Estimates, from a fitted model

# ML-estimated heat of formation [eV per atom]; ML-estimated total thermal conductivity [W/m·K]; ML-estimated linear thermal expansion coefficient [10⁻⁶/K]; ML-estimated average volume per atom [Å³]
TiCdNi2: -0.23 17.8 14.4 13.94
LaO3: -2.44 2.49 14.3 13.53
Mn2Ga4Fe3Cl25: -1.28 1.30 19.0 26.1
Zr2P: -1.22 12.9 9.3 18.69
Cu0.92Co2.07S2.8O1.2: -0.67 6.0 9.7 13.77
Al5Ag2Sb3Te3Se: -0.43 1.53 7.1 28.4
Ca2Ni3F10: -3.02 4.20 13.0 12.40
IrNi7: -0.01 73 11.4 11.42
Na11InCo3Te4Se6: -0.91 0.89 25.5 26.3
ordered Cs1.5Na0.5Te: -1.21 0.58 34.5 46.5
CsAl0.64W1.36O6: -2.48 1.67 12.1 16.91
RbBaEu3F12: -3.99 1.90 16.9 15.50
MnPbO3: -1.62 2.26 9.2 12.13
Ba6Ho2Cd3Si8O28: -3.15 1.59 9.2 14.60
GeAg3: 0.03 47.6 22.7 16.89
K0.3Cd0.7Fe2Se3: -0.54 2.05 13.4 24.0
Tb4AsS2: -1.82 5.6 11.6 23.6
NbSF3: -2.61 1.91 16.0 16.72
Cs3S: -0.87 0.81 46.0 65.7
Ca2H2O24Si8Zn5 (C2/m, No. 12): -2.75 2.28 7.7 11.36
Co2InTi: -0.35 27.7 11.4 13.90
Mg6Sc2Se3O18: -2.42 2.85 10.3 11.92
GeBi2Se4: -0.34 0.76 17.3 26.4
Ni19In12: -0.22 22.8 14.0 14.67
ZrNb2 (Fd-3m, No. 227): -0.04 15.8 7.2 19.80
Y3Ga: -0.43 5.6 11.6 27.5
Lu0.87Y0.13S: -2.18 24.2 12.3 19.43
Br3O3V: -1.21 1.27 30.4 22.4
SrPb2: -0.47 12.7 20.9 33.1
LiHoS2: -2.10 2.87 16.6 20.5
TmGaBi2O6: -2.12 1.52 7.9 14.25
TlAgS2: -0.19 1.06 7.5 25.0